Machine-learning estimates, not calculations

{"compound": "Nb5Se4(100) (I4/m) on LaRh(111) (Cmcm)", "method": "estimated r2SCAN+rVV10", "W_sep [J m⁻²]": 1.13}
{"compound": "dimolybdenum boride (001) (I4/mcm) on YGe3(010) (Cmcm)", "method": "estimated r2SCAN+rVV10", "W_sep [J m⁻²]": 4.67}
{"compound": "niobium carbide (100) (Fm-3m) on tin telluride (100) (Fm-3m)", "method": "estimated r2SCAN+rVV10", "remark": "this method failed a lab check: work of separation", "W_sep [J m⁻²]": 1.02}
{"compound": "cobalt(10-10) (P6_3/mmc) on NbPd3(112) (I4/mmm)", "method": "estimated r2SCAN+rVV10", "W_sep [J m⁻²]": 4.08}
{"compound": "palladium monosilicide (111)/aluminum(111) interface", "method": "estimated r2SCAN+rVV10", "remark": "this method has passed no lab check, and failed one on pairs that react", "W_sep [J m⁻²]": 2.29}
{"compound": "Sr-terminated strontium zirconate (101)/CuAu(101) interface", "method": "estimated r2SCAN+rVV10", "remark": "this method failed a lab check: a work of adhesion's change between two substrates", "W_sep [J m⁻²]": 0.93}
{"compound": "Cr5B3(001) (I4/mcm) on YbIn(100) (Pm-3m)", "method": "estimated r2SCAN+rVV10", "W_sep [J m⁻²]": 3.62}
{"compound": "P6/mmm BaAg5(10-10) on R-3m RbHoS2(10-14)", "method": "estimated r2SCAN+rVV10", "remark": "this method failed a lab check: work of separation", "W_sep [J m⁻²]": 0.91}
{"compound": "strontium orthotitanate (001) (I4/mmm) on potassium niobate (100) (Amm2)", "method": "estimated r2SCAN+rVV10", "W_sep [J m⁻²]": 0.56}
{"compound": "calcium hydride chloride (001) (P4/nmm) on palladium diselenide (001) (Pbca)", "method": "estimated r2SCAN+rVV10", "W_sep [J m⁻²]": 0.22}
{"compound": "Nb3Si2(100) (P4/mbm) on PtSn(10-10) (P6_3/mmc)", "method": "estimated r2SCAN+rVV10", "W_sep [J m⁻²]": 2.67}
{"compound": "tantalum disilicide (0001) (P6_422) on SrZn2P2(0001) (P-3m1)", "method": "estimated r2SCAN+rVV10", "remark": "this method failed a lab check: work of separation", "W_sep [J m⁻²]": 1.65}
{"compound": "holmium monosulfide (100) (Fm-3m) on potassium bromide (110) (Fm-3m)", "method": "estimated r2SCAN+rVV10", "remark": "this method failed a lab check: work of separation", "W_sep [J m⁻²]": 0.47}
{"compound": "Pt2B(0001) (P6_3/mmc) on lithium hexafluorozirconate (20-21) (P-31m)", "method": "estimated r2SCAN+rVV10", "remark": "this method failed a lab check: work of separation", "W_sep [J m⁻²]": 0.28}
{"compound": "yttrium monosilicide (111)/lithium(110) interface", "method": "estimated r2SCAN+rVV10", "remark": "this method has passed no lab check, and failed one on pairs that react", "W_sep [J m⁻²]": 1.37}
{"compound": "hafnium digermanide (010) (Cmcm) on strontium metaantimonate (10-12) (P-31m)", "method": "estimated r2SCAN+rVV10", "remark": "this method failed a lab check: work of separation", "W_sep [J m⁻²]": 2.27}
{"compound": "Im-3m Fe(100) on Pnnm OsP2(010)", "method": "estimated r2SCAN+rVV10", "remark": "this method failed a lab check: work of separation", "W_sep [J m⁻²]": 3.71}
{"compound": "ThRh3(111) (Pm-3m) on TmAu(111) (Pm-3m)", "method": "estimated r2SCAN+rVV10", "W_sep [J m⁻²]": 3.07}
{"compound": "lithium metasilicate (100)/tantalum(110) interface", "method": "estimated r2SCAN+rVV10", "remark": "this method failed a lab check: a work of adhesion's change between two substrates", "W_sep [J m⁻²]": 0.81}
{"compound": "P21/c MoO2(010) on Pm-3m ZrRh3(111)", "method": "estimated r2SCAN+rVV10", "W_sep [J m⁻²]": 2.81}
{"compound": "P4/nmm CuMnAs(100) on P63mc ZnS(10-10)", "method": "estimated r2SCAN+rVV10", "remark": "this method failed a lab check: work of separation", "W_sep [J m⁻²]": 1.08}
{"compound": "copper(111) (Fm-3m) on Cu2SiSe3(010) (Cc)", "method": "estimated r2SCAN+rVV10", "remark": "this method failed a lab check: work of separation", "W_sep [J m⁻²]": 1.57}
{"compound": "F-43m GaSb(110) on I-42d CuAlTe2(110)", "method": "estimated r2SCAN+rVV10", "W_sep [J m⁻²]": 1.13}
{"compound": "F-43m BeS(110) on Fd-3m Mg2GeO4(110)", "method": "estimated r2SCAN+rVV10", "W_sep [J m⁻²]": 1.41}